Formula  Symmetry  System  Method  Remark  Result
monoclinic KRbLi$_2$CeTe$_4$ (10-1)  No. 12  from the bulk band edges  ML-DFT-HSE06  -  valence band maximum below the vacuum level 4.84 eV
PtSn on In2AsP(110)  -  -  ML-r²SCAN with HSE06 band edges  this method failed a lab check  n-type Schottky barrier height 0.02 eV